ML estimates for known or invented materials

With ML-r2SCAN, we obtain for Al5S3N3 (space group Pmm2) a strongest infrared line of 643 cm-1.